Compound, Symmetry, Method, Result
Sr4Ge3TiO12, No. 143, ML-DFT (r2SCAN), G-modulus 45.1 GPa
SrZn2P2 (0001) [P-3m1]/ZnF2 (100) [P4_2/mnm] heterojunction, -, ML-r2SCAN+rVV10 with HSE06 band edges, VBO (SrZn2P2 − ZnF2) 5.02 eV